{"formula": "glassy Ge59S28As13", "xc": "an ML model of a learned potential", "density (d) [g/cm^3]": 4.22}
{"formula": "amorphous Ca58Ag32Ga10 oxide", "xc": "ML-r2SCAN+rVV10", "remark": "a learned potential made the glass", "mass per unit volume [g/cm^3]": 4.56}
{"formula": "glassy Al0.49Si0.28Ti0.23O1.25N0.33", "xc": "an ML model of a learned potential", "density (d) [g/cm^3]": 3.08}
{"formula": "Be2P2Sr(11-20)", "sg": "No. 164", "xc": "an ML model of the study of adsorption in HSE06+D4 (starting from r2SCAN's structures)", "adsorption energy ΔE_O calculated with HSE06+D4 [eV]": -0.49}